Machine-learning estimates for possibly hypothetical materials

Compound	Symmetry	Theory	g(E_F) [per eV per atom]
NiV2P3	C2/m, No. 12	ML-r²SCAN	0.416